Pd₂Ga/GaAs(100) metal-semiconductor junction
functional: ML-r2SCAN with HSE06 band edges
remark: this method failed a lab check
n-type barrier height: 0.77 eV

Tl(0001) in contact with Na₂O(110)
functional: ML-r2SCAN+rVV10
remark: this method failed a lab check
W_sep: 0.70 J m⁻²

cubic ordered Cd₀.₈₇₅Mg₀.₁₂₅S [F4̄3m]
functional: ML-r2SCAN+rVV10
average linear thermal expansion coefficient at 300 K: 3.7 ×10⁻⁶ K⁻¹

orthorhombic AlGe₂C₆ [Pnma]
functional: ML-r2SCAN meta-GGA
predicted band gap: 0.00 eV

monoclinic ScMgO(AsO₄) [P2₁]
functional: ML-r2SCAN meta-GGA
formation enthalpy: -2.58 eV/atom

triclinic Ta₁₄S₂₉ [P1]
functional: ML-r2SCAN+rVV10
formation enthalpy: -1.17 eV/atom

cubic UMgPtSn [F4̄3m]
functional: ML-r2SCAN+rVV10
compression modulus: 100 GPa

KC6OF5·2H2O [C2/c], F and O on each other's sites, charge: 0
functional: ML-r2SCAN+rVV10
antisite pair formation energy (nearby sites): 1.24 eV